Surrogate-model predictions

Calculations on the cubic V₃Si(100)/tetragonal WSi₂(001) interface with estimated r2SCAN+rVV10 yield a work of separation of 4.44 J/m².
Calculations on P6/mmm YSi2(10-10) on I41/amd TiO2(112) with estimated r2SCAN+rVV10 (remark: this method failed a lab check: work of separation) yield a work of separation of 0.76 J/m².
Calculations on the tetragonal NbP(001)/tetragonal Si₃Ge(210) [diamond structure (310)] interface with estimated r2SCAN+rVV10 (remark: this method failed a lab check: work of separation) yield a work of separation of 3.36 J/m².
With estimated r2SCAN+rVV10, we obtain for the hexagonal YB₂(112̄0)/C49 ZrSi₂(001) interface a work of separation of 2.24 J/m².
Calculations on the orthorhombic TiSi(001)/orthorhombic FeAl₆(100) interface with estimated r2SCAN+rVV10 yield a work of separation of 2.43 J/m².
Calculations on the monoclinic TiO(201)/tetragonal Nb₅Se₄(100) interface with estimated r2SCAN+rVV10 yield a work of separation of 1.08 J/m².
Calculations on the orthorhombic Mo₂C(111)/ζ-Fe2N-type W₂C(010) interface with estimated r2SCAN+rVV10 yield a work of separation of 5.25 J/m².
Calculations on P42/mnm MoO2(100) on Pmmn Cu3Sn(100) with estimated r2SCAN+rVV10 yield a work of separation of 1 J/m².
With estimated r2SCAN+rVV10, we obtain for Mg(0001) on Ti-ended Ti₃SiC₂(0001) (312 MAX type) (remark: this method has passed no lab check, and failed one on pairs that react) a work of separation of 2.58 J/m².
Calculations on the cubic Laves phase YRh₂(100)/cubic ZnS(100) interface with estimated r2SCAN+rVV10 (remark: this method failed a lab check: work of separation) yield a work of separation of 2.87 J/m².
Calculations on the orthorhombic Li₂PdO₂(001)/monoclinic Ba₂Bi₂O₅(101̄) interface with estimated r2SCAN+rVV10 yield a work of separation of 0.73 J/m².
With estimated r2SCAN+rVV10, we obtain for the tetragonal Ba₄As₂O(001)/cubic AlAs(110) interface a work of separation of 0.63 J/m².
With estimated r2SCAN+rVV10, we obtain for the L12 ScRh₃(100)/α-Li₂O(111) interface (remark: this method failed a lab check: work of separation) a work of separation of 1 J/m².
Calculations on P4/mmm MnGa(001) on Amm2 BaTiO3(100) with estimated r2SCAN+rVV10 (remark: this method failed a lab check: work of separation) yield a work of separation of 2.59 J/m².
Calculations on the hexagonal MoP(0001)/tetragonal Sn(101) interface with estimated r2SCAN+rVV10 yield a work of separation of 4.07 J/m².
With estimated r2SCAN+rVV10, we obtain for the orthorhombic AlGaN₂(010) [wurtzite (10-10)]/orthorhombic Ca₂Si(001) interface a work of separation of 1.64 J/m².
With estimated r2SCAN+rVV10, we obtain for the tetragonal CuAl₂(110)/rhombohedral Ca₂PI(0001) interface (remark: this method failed a lab check: work of separation) a work of separation of 0.28 J/m².
With estimated r2SCAN+rVV10, we obtain for the cubic C(100)/HfO₂(010) (Pbca) interface a work of separation of 3.32 J/m².
With estimated r2SCAN+rVV10, we obtain for the tetragonal ThOS(001)/cubic ZnSe(100) interface a work of separation of 0.83 J/m².
With estimated r2SCAN+rVV10, we obtain for P42/mnm MoO2(001) on Pm-3m Ba3SnO(100) a work of separation of 1.66 J/m².
Calculations on the hexagonal Hf(101̄1)/cubic CsF(100) interface with estimated r2SCAN+rVV10 (remark: this method failed a lab check: work of separation) yield a work of separation of 1.02 J/m².
With estimated r2SCAN+rVV10, we obtain for the B2 NdCd(110)/orthorhombic Nb₂C(100) interface a work of separation of 2.88 J/m².
Calculations on the MgCu2-type ZrW₂(111)/body-centered cubic W(100) interface with estimated r2SCAN+rVV10 yield a work of separation of 5.71 J/m².
With estimated r2SCAN+rVV10, we obtain for the hexagonal MoN(112̄0)/hexagonal WC(112̄0) interface a work of separation of 5.74 J/m².
Calculations on Pna21 MgGeN2(100) on P-3m1 CaZn2As2(10-11) with estimated r2SCAN+rVV10 yield a work of separation of 1.13 J/m².
With estimated r2SCAN+rVV10, we obtain for the hexagonal WN(0001)/trigonal SiO₂(011̄1) interface (remark: this method failed a lab check: work of separation) a work of separation of 2.5 J/m².
With estimated r2SCAN+rVV10, we obtain for P63/mmc Pm(0001) on I4/mcm CuAl2(110) a work of separation of 2.71 J/m².
With estimated r2SCAN+rVV10, we obtain for the C11b TaNi₂(110)/TaN(101̄0) (P6̄2m) interface a work of separation of 4.1 J/m².
With estimated r2SCAN+rVV10, we obtain for P4/nmm CuMnAs(100) on F-43m BP(111)B (remark: this method failed a lab check: work of separation) a work of separation of 1.84 J/m².
Calculations on the cubic TaIr₃(111)/cubic Ca(100) interface with estimated r2SCAN+rVV10 yield a work of separation of 2.62 J/m².
With estimated r2SCAN+rVV10, we obtain for the hexagonal ZrB₂(0001)/orthorhombic KO(111) interface (remark: this method failed a lab check: work of separation) a work of separation of 0.7 J/m².
With estimated r2SCAN+rVV10, we obtain for the cubic LaPt₂(110)/cubic Y₂O₃(110) interface (remark: this method failed a lab check: work of separation) a work of separation of 1.66 J/m².